Estimated by a model fitted to DFT

Pm-3m HoHg(100) on Fm-3m PbS(110); ML-predicted r2SCAN+rVV10 (remark: this method failed a lab check: work of separation); work of separation W_sep: 2.38 J m-2
Pt(100) (Fm-3m) on a MnIr(112) (P4/mmm) substrate; ML-predicted r2SCAN+rVV10; work of separation W_sep: 4.82 J m-2
K(110)/Ta-terminated TaN(0001) (ε-TaN type); ML-predicted r2SCAN+rVV10 (remark: this method has passed no lab check, and failed one on pairs that react); work of separation W_sep: 1.67 J m-2
Ta(110) (Im-3m) on a GdScO3(100) (Pnma) substrate; ML-predicted r2SCAN+rVV10 (remark: this method failed a lab check: work of separation); work of separation W_sep: 2.41 J m-2
Na(110) (Im-3m) on a Ta3Al2C(110) (P4_132) substrate; ML-predicted r2SCAN+rVV10; work of separation W_sep: 1.36 J m-2
P63/mmc Mg(10-11) on I4/mcm Ta2Ni(101); ML-predicted r2SCAN+rVV10; work of separation W_sep: 2.87 J m-2
Ti2AlN(0001) (P6_3/mmc) on a HfN(100) (Fm-3m) substrate; ML-predicted r2SCAN+rVV10; work of separation W_sep: 2.83 J m-2
C2/m TaTe2(20-1) on Pm-3m TiIr3(111); ML-predicted r2SCAN+rVV10; work of separation W_sep: 1.71 J m-2
HoHg(100) (Pm-3m) on a CaZnF4(001) (I4_1/a) substrate; ML-predicted r2SCAN+rVV10 (remark: this method failed a lab check: work of separation); work of separation W_sep: 2.33 J m-2
YZn(100) (Pm-3m) on a LiAlGe(110) (F-43m) substrate; ML-predicted r2SCAN+rVV10 (remark: this method failed a lab check: work of separation); work of separation W_sep: 2.18 J m-2
Fm-3m Li2Se(110) on I-42d CuGaTe2(110); ML-predicted r2SCAN+rVV10; work of separation W_sep: 0.85 J m-2
W2C(010) (Pbcn) on a Ti2O(0001) (P-3m1) substrate; ML-predicted r2SCAN+rVV10; work of separation W_sep: 5.49 J m-2
Fe(110)/Si-terminated 312 MAX-type Ti3SiC2(0001); ML-predicted r2SCAN+rVV10 (remark: this method has passed no lab check, and failed one on pairs that react); work of separation W_sep: 4.47 J m-2
InGaP2(100) (P-4m2) [zincblende (110)] on an AgAlO2(10-10) (P6_3/mmc) substrate; ML-predicted r2SCAN+rVV10; work of separation W_sep: 0.82 J m-2
Ba2Nb5O9(001) (P4/mmm) on an IrAs3(100) (Im-3) substrate; ML-predicted r2SCAN+rVV10 (remark: this method failed a lab check: work of separation); work of separation W_sep: 1.35 J m-2
Pm-3m AuZn(100) on R-3m B6As(01-12); ML-predicted r2SCAN+rVV10 (remark: this method failed a lab check: work of separation); work of separation W_sep: 2.46 J m-2